Machine-learning estimates, not calculations

## fcc Au (111) on a tetragonal Ag<sub>2</sub>BaGeS<sub>4</sub> (100) substrate
estimated r²SCAN+rVV10 results
remark: this method failed a lab check: work of separation
work of separation: 0.9 J/m²

## I4/m Nb21S8(110) on P63/mmc RhTe(10-10)
estimated r²SCAN+rVV10 results
work of separation: 3.12 J/m²

## P42/mnm RuO2(110) on Fm-3m Pd(100)
estimated r²SCAN+rVV10 results
work of separation: 2.01 J/m²

## hexagonal Ti (0001) on a monoclinic ScTaO<sub>4</sub> (110) substrate
estimated r²SCAN+rVV10 results
remark: this method failed a lab check: work of separation
work of separation: 2.42 J/m²

## fcc Pt (100) on a trigonal MgI<sub>2</sub> (0001) substrate
estimated r²SCAN+rVV10 results
remark: this method failed a lab check: work of separation
work of separation: 0.59 J/m²

## K (110) bonded to TeO<sub>2</sub> (101)
estimated r²SCAN+rVV10 results
remark: this method failed a lab check: a work of adhesion's change between two substrates
work of separation: 1.05 J/m²

## body-centered tetragonal In (001) on a monoclinic Ga<sub>2</sub>O<sub>3</sub> (100) substrate
estimated r²SCAN+rVV10 results
remark: this method failed a lab check: work of separation
work of separation: 0.46 J/m²

## orthorhombic PtSi (101) on an orthorhombic ZrSi (001) substrate
estimated r²SCAN+rVV10 results
work of separation: 2.86 J/m²